Estimates only: a machine-learned model predicted what each named method would give, and no value below is a calculation or measurement. Some random noise has been added.

Note that the estimated r2SCAN work of separation (relaxed, with the impurity staying on whichever surface gives the lower energy) for the Co(0001)/Sn-ended orthorhombic perovskite-type SrSnO3(010) stack with H at a dose of 1.3e15 cm^-2 between the layers (remark: not checked against measurements) is 0.90 J/m2.
This section concerns Ru(0001) on andalusite-type Al2SiO5(001) with 4.9e14 N atoms per square centimetre trapped beneath the film (remark: this method failed a lab check: a work of adhesion's change between two substrates), whose relaxed work of separation in estimated r2SCAN+rVV10 is about 1.1 J/m².
If you need the relaxed work of separation (cost per unit area of detaching the film, with the impurity on the more favourable face) for NiAl(110) deposited over B at an areal density of 8.8 nm^-2 on rutile-type MgF2(110) (remark: not checked against measurements), estimated r2SCAN gives about 0.3 J/m².
Within estimated r2SCAN, the relaxed separation work for TiN(001) in contact with B-ended MgB2(0001) (aluminium diboride structure) across an interface containing 10.2 atoms/nm² of S (remark: not checked against measurements) comes to 0.67 J/m2.
For Cu(111)/Si-ended La2SiO5(010) (X1 oxyorthosilicate structure) with 0.41 ML of H between film and substrate (remark: this method failed a lab check: a work of adhesion's change between two substrates), the relaxed interfacial work of separation expected from estimated r2SCAN+rVV10 is about 0.61 J/m².
At the estimated r2SCAN+rVV10 level, the work of separation (relaxed separated slabs minus the joined interface, per unit area, with the impurity on its preferred side) for Pt(001) bonded to X1 oxyorthosilicate-type La2SiO5(100) with Cl at a coverage of 1/2 ML in between (remark: this method failed a lab check: a work of adhesion's change between two substrates) is about 0.63 J/m².
Method: estimated r2SCAN+rVV10; property: work of separation after relaxation; structure: the Pt(111)/orthorhombic perovskite-type LaInO3(001) boundary decorated with 11.3 atoms/nm² of Cr (remark: this method failed a lab check: a work of adhesion's change between two substrates); value: 2.8 J/m².
For an overlayer of Cu3Au(111) on rutile-type TiO2(110) with C at a dose of 1.1e15 cm^-2 at the buried interface (remark: this method failed a lab check: a work of adhesion's change between two substrates), the estimated r2SCAN+rVV10 separation energy per unit area (after relaxation, impurity kept on the side that minimizes the energy) is about 0.8 J/m².
We report the estimated r2SCAN+rVV10 relaxed work of separation for a film of Sb(0001) on fluorite-type CoSi2(110) with 6.7 atoms/nm² of H at the interface (remark: this method has passed no lab check, and failed one on pairs that react) as 0.8 J/m².
The short answer is that the estimated r2SCAN impurity-modified work of separation for an overlayer of Ir(001) on ZnO(10-10) (wurtzite structure) with 11.9 atoms of C per square nanometre at the buried interface (remark: not checked against measurements) is 1.1 J/m2.
We consider a film of Ir(111) on ZnGa2O4(001) (spinel structure) with 7.2 atoms of Ti per square nanometre at the interface (remark: this method failed a lab check: a work of adhesion's change between two substrates), for which the estimated r2SCAN+rVV10 relaxed adhesion energy (work per area to split the interface, minimized over which surface keeps the impurity) is about 3.25 J/m2.
For the Ag(001)/SrMoO3(110) (cubic perovskite structure) boundary decorated with H impurities at 3.8e14 cm⁻² (remark: this method has passed no lab check, and failed one on pairs that react), the relaxed work of separation (impurity left on the energetically preferred surface) at the estimated r2SCAN+rVV10 level of theory is 0.7 J/m².
The table lists the estimated r2SCAN+rVV10 work of adhesion (energy per area to part the interface into relaxed surfaces, leaving the impurity where the energy is lower) for an overlayer of Ag(111) on Mo-ended CuAl2-type Mo2B(001) with N at a dose of 1.3e15 cm^-2 at the buried interface (remark: this method has passed no lab check, and failed one on pairs that react) as 0.92 J/m2.
With estimated r2SCAN+rVV10, the relaxed adhesion energy (work per area to split the interface, minimized over which surface keeps the impurity) for Au(001) on MgO(001) (rock salt structure) with S impurities at 6.3e14 cm⁻² where the two meet (remark: this method failed a lab check: a work of adhesion's change between two substrates) is 0.8 J/m2.
Evaluating the relaxed work of separation for the Al(111)/ε-TaN-type TaN(11-20) junction incorporating an amount of F equivalent to 0.39 ML (remark: this method has passed no lab check, and failed one on pairs that react) with estimated r2SCAN+rVV10 gives 1.75 J/m².
The entry for an interface holding 3.9e14 Cl atoms per square centimetre between Bi(0001) and Ti2N(111) (anti-rutile structure) (remark: not checked against measurements) records the estimated r2SCAN relaxed adhesion energy (work per area to split the interface, minimized over which surface keeps the impurity) as 0.1 J/m2.
Here the relaxed adhesion energy (work per area to split the interface, minimized over which surface keeps the impurity) for Cr(110) in contact with rock salt-type VN(110) across an interface containing 0.50 ML of O (remark: this method has passed no lab check, and failed one on pairs that react) is given by estimated r2SCAN+rVV10 as 2.0 J/m².
